Estimated by a model fitted to DFT

NiSb$_2$(101)/RuO$_2$(100)
functional: estimated r2SCAN+rVV10
separation work: 1.3 J/m^2

V$_3$B$_4$(110)/Pb$_2$OClF(111)
functional: estimated r2SCAN+rVV10
remark: this method failed a lab check: work of separation
separation work: 1.67 J/m^2

P-3m1 Ni2In3(0001) on R-3c Ga2O3(0001)
functional: estimated r2SCAN+rVV10
remark: this method failed a lab check: work of separation
separation work: 1.29 J/m^2

PtCoO$_2$(01$\bar{1}$2)/Y$_5$Ge$_3$(10$\bar{1}$0)
functional: estimated r2SCAN+rVV10
separation work: 3.48 J/m^2